Machine-learning estimates, not calculations

monoclinic HfO₂ (P2₁/c), vacancy–Li defect pair (VHf–LiHf)
functional: estimated HSE06 hybrid DFT
binding energy (positive if they attract) (Li_Hf(-1) + v_Hf(0) → Li_Hf–v_Hf(-1)): 1.42 eV